A fitted model's guesses for materials that may not exist.

According to ML-r²SCAN+U shifted to the HSE06 gap, FeVO4 (P21) has a refractive index n (λ = 589 nm) of 2.52.
According to ML-r²SCAN+rVV10 and r²SCAN, K8Cd7HI2Br21 (Immm) has an electron polaron mass of 0.68 m0.
According to ML-HSE06 + spin-orbit coupling, Hg0.5625Cd0.4375Se/In0.875Ga0.125P on Zn0.625Cd0.375Se(001) has an estimated band gap E_g of In0.875Ga0.125P of 1.45 eV.
At the ML-r2SCAN meta-GGA level, Th2BeBi7Pd18 (P-1) shows a universal anisotropic index of 0.70.